Neural-network predictions for known or invented materials (not calculations).

We ran ML-r²SCAN+U on CdV2F12 (No. 4) and found that its hole effective mass is 20 mₑ.